Estimates, from a fitted model

ML-estimated volume per atom [Å³ per atom]:
Ca3TiS5: 23
BH4Ti6SeBr3N2: 13.9
BAu2Br8: 31
C3H6PO4N2Se: 11.0
HoGePd3: 16.9
Cs2FeF5·H2O: 16.5
Lu3Nd29Mn4B10: 26
LaZrS: 24